Estimated by a model fitted to DFT

Calculations on an O self-interstitial neighboring a Mn interstitial in polar orthorhombic hafnia (Pca2₁, orthorhombic) with ML-predicted hybrid DFT (HSE06) (remark: shallow levels aren't counted) yield a double donor level (+/2+) below Ec of 4.09 eV.